A fitted model's guesses (not calculations).

ML-r²SCAN+rVV10 gives Al3Sc(111) on ZnAl2O4(001) (spinel structure) (remark: this method failed a lab check) a work of separation of 1.05 J/m². ML-r²SCAN with HSE06 band edges predicts that Ir on AlGaN2(10-10) (remark: this method failed a lab check) has an electron barrier of 2.30 eV.